Machine-learning estimates, not calculations

rhombohedral LaAlO3 (space group R-3c), K on the Al site next to a Sn_La substitution by ML-predicted HSE06 (remark: shallow levels aren't counted) → location of ε(-1/-3) above the valence band edge 4.27 eV
β-Ga2O3, complex of an extra Co atom between lattice sites and Zn on the Ga sublattice at nearest-neighbour separation by estimated HSE06 (remark: shallow levels aren't counted) → transition level above valence band (+2/+1) 0.4 eV
wurtzite ZnO, complex of C at an O site and S substituting for O by ML-HSE06 (remark: shallow levels aren't counted) → energy of the +2/+1 transition above the valence band top 1 eV
C (space group Fd-3m), fluorine replacing a carbon atom next to a Na_i interstitial by ML-predicted HSE06 (remark: shallow levels aren't counted) → 0/-1 level relative to the VBM 3.18 eV
α-quartz SiO2, Al at a site normally held by Si in the first coordination shell of the O interstitial by estimated HSE06 (remark: shallow levels aren't counted) → thermodynamic +1/0 level above the valence band 1.15 eV
wurtzite GaN, Cu interstitial paired with As at a site normally held by N at nearest-neighbour distance by ML-HSE06 (remark: shallow levels aren't counted) → transition level above valence band (+1/-1) 3.04 eV
anatase (TiO2), Ca_Ti-Nb_Ti pair by ML-estimated HSE06 (remark: shallow levels aren't counted) → transition level above valence band (+2/+1) 0.69 eV
polar orthorhombic HfO2, nearest-neighbor pair of a tantalum atom occupying a hafnium site and substitutional beryllium on the hafnium sublattice by ML-estimated HSE06 (remark: shallow levels aren't counted) → -1/-2 level, VBM-referenced 5.1 eV
HfZrO4 (space group Pc), C_O-Fe_Zr complex, an ordered alloy by ML-HSE06 (remark: shallow levels aren't counted) → +1/0 level relative to the VBM 3.39 eV
wurtzite AlN (space group P63mc), Y_Al-Zn_Al complex by ML-estimated HSE06 (remark: shallow levels aren't counted) → location of ε(0/-1) above the valence band edge 1.02 eV
θ-Al2O3, substitutional Ti on the Al site next to a single Ta atom replacing Al by estimated HSE06 (remark: shallow levels aren't counted) → 0/-1 thermodynamic level (from VBM) 5.7 eV
4H-SiC, Cl_i-N_i pair by estimated HSE06 (remark: shallow levels aren't counted) → transition level above valence band (+1/0) 0.99 eV
tungstenite (WS2) (space group P63/mmc), Sb at a site normally held by W in the first coordination shell of Cl at an interstitial site by surrogate HSE06 (remark: shallow levels aren't counted) → 0/-1 charge-state transition energy above the VBM 1.35 eV
beta-Si3N4, substitutional Al on the Si site in the first coordination shell of the Se_N substitutional defect by ML-HSE06 (remark: shallow levels aren't counted) → +1/0 charge-state transition energy above the VBM 0.22 eV
zinc-blende GaP (space group F-43m), V_P vacancy beside In on the Ga site by ML-HSE06 (remark: shallow levels aren't counted) → (-2/-3) level measured from the valence band maximum 2.12 eV
h-BN (space group P63/mmc), N on B's site next to Sc on B's site by ML-predicted HSE06 (remark: shallow levels aren't counted) → +1/0 level, VBM-referenced 2.04 eV